A fitted model's guesses for materials that may not exist (not calculations).

We ran an ML model of a learned potential on amorphous Mg55Al34Si11 oxide and found that its mass per unit volume is 2.84 g/cm³. When amorphous Si21Ge11S68 is calculated with an ML model of a learned potential, the mass per unit volume is 1.81 g/cm³. When non-crystalline Sc₂O₃/La₂O₃-doped SiO₂ (4.9 mol% Sc₂O₃ and 3.2 mol% La₂O₃) is calculated with an ML model of a learned potential, the mass per unit volume is 2.52 g/cm³. We ran an ML model of a learned potential on non-crystalline S₅₆Ge₂₃Sb₂₁ and found that its mass per unit volume is 3.62 g/cm³. We ran an ML model of a learned potential on non-crystalline Te₄₇Se₂₃As₂₁Si₉ and found that its mass per unit volume is 4.76 g/cm³. We ran an ML model of a learned potential on non-crystalline Sb₆₇S₁₆Ga₁₂As₅ and found that its mass per unit volume is 5.50 g/cm³. We ran an ML model of a learned potential on non-crystalline Y₂O₃-Sc₂O₃-La₂O₃ (40 mol% Sc₂O₃ and 18 mol% La₂O₃, balance Y₂O₃) and found that its mass per unit volume is 4.76 g/cm³. When amorphous Se77La23 oxide is calculated with an ML model of a learned potential, the mass per unit volume is 4.15 g/cm³. When amorphous As8Sb19Se73 is calculated with an ML model of a learned potential, the mass per unit volume is 4.77 g/cm³. We ran an ML model of a learned potential on amorphous Sb71Mg29 oxynitride with 21% N and found that its mass per unit volume is 4.75 g/cm³. When amorphous Al55Sb36Ti9 oxynitride with 37% N is calculated with an ML model of a learned potential, the mass per unit volume is 4.24 g/cm³. When non-crystalline Ta₂O₅-SiO₂-Al₂O₃ (28.7 mol% Ta₂O₅ and 18.4 mol% Al₂O₃, balance SiO₂) is calculated with an ML model of a learned potential, the mass per unit volume is 4.26 g/cm³. We ran an ML model of a learned potential on amorphous Ge25Si7Se68 and found that its mass per unit volume is 3.70 g/cm³. When non-crystalline Sc₂O₃-doped SiO₂ (2 mol% Sc₂O₃) is calculated with an ML model of a learned potential, the mass per unit volume is 2.21 g/cm³. We ran an ML model of a learned potential on non-crystalline S₄₂Ge₃₄As₂₄ and found that its mass per unit volume is 3.63 g/cm³. When non-crystalline Ta₂O₅-La₂O₃ (48 mol% La₂O₃, balance Ta₂O₅) is calculated with an ML model of a learned potential, the mass per unit volume is 6.09 g/cm³.